Machine-learning estimates, not calculations

We ran ML-estimated r²SCAN+rVV10 on the trigonal Co$_2$AlSi$_2$ (01-11)/monoclinic Nb$_2$O$_5$ (100) interface (remark: this method failed a lab check: work of separation) and found that its work of separation per unit area is 1.32 J m-2.
When the C15 HfMo$_2$ (111)/cubic Li$_2$S (111) interface is calculated with ML-estimated r²SCAN+rVV10 (remark: this method failed a lab check: work of separation), the work of separation per unit area is 1.28 J m-2.
When the tetragonal Si$_3$Ge (112) [diamond structure (110)]/mullite-type Bi$_2$Al$_4$O$_9$ (010) interface is calculated with ML-estimated r²SCAN+rVV10, the work of separation per unit area is 0.94 J m-2.
When the tetragonal CoPt (101)/orthorhombic IrSi (011) interface is calculated with ML-estimated r²SCAN+rVV10, the work of separation per unit area is 3.19 J m-2.
When CoAl (110) in contact with Li-ended LiAlO$_2$ (101) is calculated with ML-estimated r²SCAN+rVV10 (remark: this method failed a lab check: a work of adhesion's change between two substrates), the interface separation energy is 0.87 J m-2.
When P4/mmm TaRu(101) on I4/m Ti5Se4(110) is calculated with ML-estimated r²SCAN+rVV10, the work of separation per unit area is 2 J m-2.
When the rutile RuO$_2$ (110)/β-WP$_2$ (021) interface is calculated with ML-estimated r²SCAN+rVV10, the work of separation per unit area is 1.97 J m-2.
When Mg (0001) in contact with SnO$_2$ (101) is calculated with ML-estimated r²SCAN+rVV10 (remark: this method failed a lab check: a work of adhesion's change between two substrates), the interface separation energy is 5.17 J m-2.